Neural-network predictions for known or invented materials (not first-principles results).

Within ML-r²SCAN+rVV10, I4/mmm WSi2(110) on P63/mmc Mg(0001) is found to have an interfacial contact potential of 0.41 eV.

the cubic Ca(110)/orthorhombic Pt3Ge2(001) interface was studied in ML-r²SCAN+rVV10, where its interfacial contact potential equals -1.99 eV.

P42/nmc Nb4O5(100) on P-6m2 TaN(11-20), fit 3 was studied in ML-r²SCAN+rVV10, where its interfacial contact potential equals -0.58 eV.

Pm-3m YPd3(111) on R-3m As(0001) was studied in ML-r²SCAN+rVV10, where its interfacial contact potential equals -0.31 eV.